Surrogate-model predictions

At the ML-r2SCAN+rVV10 level, α-Ti3AlC2(0001)/stannite Cu2CdGeTe4(103) (remark: this method failed a lab check: work of separation) shows a work of separation of 3.13 J/m2.
At the ML-r2SCAN+rVV10 level, P63/mmc Ru(0001) on P42/mnm Bi2MgO6(101) (remark: this method failed a lab check: work of separation) shows a work of separation of 3.93 J/m2.